Machine-learning estimates, not calculations

| Compound | Symmetry | System | Method | Result |
|---|---|---|---|---|
| TiO2 | I41/amd | migration of interstitial Ta, anatase, charge +5 | ML-predicted HSE06 | hopping barrier for long-range diffusion 2.38 eV |
| rutile SnO2 | - | -4 state of the Ge_Sn-V_Sn pair | estimated HSE06 | migration barrier 2.39 eV |